Values estimated by a neural network (not first-principles results).

We ran ML-r²SCAN+rVV10 shifted to the HSE06 gap on NaKSr2Bi2 [P4mm] and found that its direct absorption edge (α = 10 μm⁻¹) is 2.0 eV. We ran ML-r²SCAN shifted to the HSE06 gap on Nd3Au3Sb4 [I-43d] and found that its direct absorption edge (α = 10 μm⁻¹) is 1.4 eV. When NaCl-type barium polonide is calculated with ML-r²SCAN shifted to the HSE06 gap + spin-orbit coupling, the direct absorption edge (α = 10 μm⁻¹) is 2.2 eV. When CaFe4O7 [Pmn21] is calculated with ML-r²SCAN shifted to the HSE06 gap, the direct absorption edge (α = 10 μm⁻¹) is 4.2 eV. When Rb2HfBr2F4 [I4/mmm] is calculated with ML-r²SCAN+rVV10 shifted to the HSE06 gap, the direct absorption edge (α = 10 μm⁻¹) is 6.7 eV. We ran ML-r²SCAN+U shifted to the HSE06 gap on TeAl3O(AsO4)3 [P21] and found that its direct absorption edge (α = 10 μm⁻¹) is 5.9 eV. We ran ML-r²SCAN+rVV10 shifted to the HSE06 gap on C6H7BrClN [P-1] and found that its direct absorption edge (α = 10 μm⁻¹) is 4.5 eV. When Ni2MoO5 [Cc] is calculated with ML-r²SCAN+U shifted to the HSE06 gap, the direct absorption edge (α = 10 μm⁻¹) is 2.8 eV.